| formula | space group | case | theory | E_ads(H) from RPBE [eV] |
|---|---|---|---|---|
| Cr4GaGe3 | R3 | (11-20) surface | ML-RPBE | -0.16 |